Machine-learning estimates for possibly hypothetical materials:

ML-r2SCAN+rVV10 predicts that Ag2BaSbTe4 (#23) has a magnetic moment of 0.00 μB per atom.